Calculated results with some random noise added

| Compound | Symmetry | Case | Method | Remark | Result |
|---|---|---|---|---|---|
| 4H-SiC | P63mc | Mg in place of one Si atom | approximate HSE06 | - | thermodynamic charge transition level (+1/0) from the valence band 0.42 eV |
| wurtzite GaN | P63mc | complex of As on the N site and a missing Ga atom | approximate HSE06 | As_N–v_Ga can rearrange into a lower defect | energy released by the reaction As_N(0) + v_Ga(-1) → As_N–v_Ga(-1) 3.28 eV |
| cubic GaAs | - | first-neighbour pair formed by the Be-on-Ga substitution and interstitial Li | approximate HSE06 | - | binding energy (positive if they attract) (Be_Ga(-1) + Li_i(+1) → Be_Ga–Li_i(0)) 0.19 eV |
| α-quartz SiO2 | - | nearest-neighbor pair of Zr on the Si site and N on the O site | approximate HSE06 | - | defect-pair binding energy for N_O(+1) + Zr_Si(0) → N_O–Zr_Si(+1) 0.6 eV |
| wurtzite ZnO | - | H interstitial next to Si at a site normally held by Zn | approximate HSE06 | - | binding energy when E_F lies at mid-gap -0.74 eV |
| monoclinic HfO2 | - | nearest-neighbor pair of a copper interstitial and nitrogen in place of one oxygen atom | approximate HSE06 | the host may rearrange around N_O–Cu_i(-2) | (0/-2) level measured from the valence band maximum 5.07 eV |
| θ-Al2O3 | - | C_O–V_O pair in charge state -2 | approximate HSE06 | At the highest saddle the closed shell isn't the lowest electronic state | diffusion barrier (along [0 1 0]) 4.16 eV |
| TiO2 | P42/mnm | +2 state of Cu in interstitial configuration, rutile, unpaired electrons: 1 | approximate r2SCAN | - | long-range migration barrier (along [0 0 1]) 0.19 eV |
| cubic BN | - | C on N's site next to C on N's site | approximate HSE06 | - | binding energy of the 0 complex 0.95 eV |
| diamond (C) | - | P_C substitution beside Mg on the C site | approximate HSE06 | - | binding energy of the -1 complex 1.3 eV |
| w-AlN | - | S_N-N_i complex | approximate HSE06 | S_N–N_i(+4) has rearranged away from the named sites; S_N–N_i(+4) may not be converged | fixed-charge binding energy (q = +4) -0.62 eV |
| hafnon, HfSiO4 | - | single N atom replacing O immediately neighbouring one Si atom in place of a host Hf atom | approximate HSE06 | - | ε(-2/-3) referenced to the valence band edge 6.19 eV |
| silicon | - | P_Si-C_i complex | approximate HSE06 | - | binding energy when E_F lies at the conduction band's bottom 1.33 eV |
| Nb | Im-3m | W_Nb–V_Nb pair, bcc | approximate r2SCAN | - | hopping barrier for long-range diffusion (in all three dimensions) 1.49 eV |
| bixbyite In2O3 | - | Ge on the In sublattice next to a single H interstitial | approximate HSE06 | - | binding energy (positive if they attract) (Fermi level at the conduction band's bottom) -0.05 eV |
| ZrSiO4 | I41/amd | H on interstitial sites, q = -1, zircon-type | approximate r2SCAN | - | activation energy for migration (in all three dimensions) 0.13 eV |
| cuprite Cu2O | - | substitutional Cl on the O sublattice beside Cl in place of one O atom | approximate HSE06 | - | depth of the 0/-1 level below the CBM 1.04 eV |
| Y2O3 | - | In on interstitial sites [+3], bixbyite | approximate r2SCAN | - | kinetic barrier to long-range diffusion (in all three dimensions) 1.36 eV |
| HfZrO4 | Pc | vacant O site immediately neighbouring one W atom in place of a host Hf atom, an ordered alloy | approximate HSE06 | - | equilibrium binding energy at the host's own trapped hole's level 0.6 eV |
| β-Ga2O3 | C2/m | In substituting for Ga immediately neighbouring the S_O substitutional defect | approximate HSE06 | - | E_B (neutral) 0.38 eV |
| monoclinic ZrO2 | P21/c | substitutional Mg on the Zr site as a nearest neighbour of one C atom in place of a host O atom | approximate HSE06 | the host may rearrange around C_O–Mg_Zr(+6); C_O–Mg_Zr(+6) may not be converged | charge transition level (+6/+4) below the conduction band minimum 4.68 eV |
| Si3N4 | P63/m | +1 state of Ag(i), β-phase | approximate HSE06 | - | diffusion barrier (along [0 0 1]) 0.21 eV |
| crystalline InGaZnO4, with Ga and Zn ordered in rows | - | Li_Zn-Sn_Ga complex | approximate HSE06 | - | transition level below conduction band (+2/+1) 3.1 eV |
| LaAlO3 | - | 0 state of Fe on interstitial sites, rhombohedral | approximate r2SCAN | At the highest saddle the closed shell isn't the lowest electronic state; If the spin changes on the way, to 2 unpaired electrons, the barrier in r2SCAN could be as low as 1.96 eV; If the spin changes on the way, to 2 unpaired electrons, the barrier in HSE06 could be as low as 1.80 eV | diffusion barrier (in all three dimensions) 2.66 eV |